Values estimated by a neural network (not calculations)

Ir6Tl4O19 in P3_2 was studied in ML-r2SCAN, quasi-harmonic to first order, where its direction-averaged linear expansion coefficient α_L(300 K) computed with the r2SCAN functional equals 7 ×10⁻⁶ K⁻¹. Within ML-r2SCAN+U, a neutral O vacancy in BaAlO3 in P6/mmm (O-rich) is found to have a ΔE_f of -0.4 eV. Within ML-r2SCAN+rVV10, amorphous B2O3-SiO2-SnO2 (32.5 mol% B2O3 and 27.8 mol% SnO2, balance SiO2) (remark: a learned potential made the glass) is found to have a mass density ρ_m of 3.0 g/cm^3. Within ML-r2SCAN, Zn5La6Sb in P321 is found to have an unscreened plasma frequency of 2.1 eV. Hg3Cs2Ge2S8 in P-1 (at 300 K) was studied in ML-r2SCAN+rVV10, where its phonon thermal conductivity of the isotopically pure crystal equals 0.4 W m-1 K-1. Within ML-r2SCAN, Y2Rh2Sn3 in C2/m is found to have an incompressibility of 103 GPa. SrMg2ZrIn2Bi4 in Cmm2 was studied in ML-r2SCAN+rVV10, where its predicted E_gap equals 0.0 eV. Within ML-r2SCAN+rVV10, I-42d ZnSnP2(110) on a P6_3mc GaN(11-20) substrate (remark: this method failed a lab check) is found to have a separation work of 1.3 J m-2.